Estimated by a model fitted to DFT

When Sn at an Al site beside Ga in place of one N atom in wurtzite AlN is calculated with ML-estimated HSE06 (remark: shallow levels aren't counted), the transition level above valence band (+5/+4) is 0.32 eV.

When Fe_i carrying total charge +2 in ZnO (wurtzite) is calculated with ML-predicted r2SCAN, the migration barrier is 0.74 eV.

We ran ML-r2SCAN on the interstitial Nb atom in charge state +1 in rhombohedral LiTaO3 and found that its migration barrier is 2.06 eV.

We ran ML-predicted r2SCAN on migration of interstitial Re in TiO2 (I41/amd) (anatase, charge +4) and found that its migration barrier is 1.96 eV.